Surrogate-model predictions for real and hypothetical materials.

Q: What does ML-DFT (r2SCAN) give for the triclinic Rb4B9Se9 (010) surface (P-1) (from the bulk band edges)?
A: The ionization potential is 4.69 eV.

Task: estimate the ML-hybrid DFT (HSE06) result for the monoclinic K4FeTe3 (110) surface (C2/m) (from the bulk band edges).
Answer: ionization potential 3.79 eV

Task: estimate the ML-hybrid DFT (HSE06) result for the cubic ordered In0.25Al0.75As (100) surface (P-43m) (from the bulk band edges).
Answer: ionization potential 5.56 eV

Task: estimate the ML-r²SCAN+rVV10 result for the tetragonal CsHgF (001) surface (I4/mmm) (from the bulk band edges).
Answer: ionization potential 3.83 eV

Q: What does ML-DFT (r2SCAN) give for the monoclinic C10H12Br2O4 (011) surface (P2_1/c) (from the bulk band edges)?
A: The ionization potential is 5.92 eV.

Q: What does ML-hybrid DFT (HSE06) give for the monoclinic BiPO4 (10-1) surface (C2/c) (from the bulk band edges)?
A: The ionization potential is 7.97 eV.

Task: estimate the ML-hybrid DFT (HSE06) result for the (111) surface of C8H5NO8U (C2/c) (from the bulk band edges).
Answer: ionization potential 7.99 eV

Task: estimate the ML-r²SCAN+rVV10 result for the orthorhombic Lu2SiF6 (010) surface (Fmmm) (from the bulk band edges).
Answer: ionization potential 4.27 eV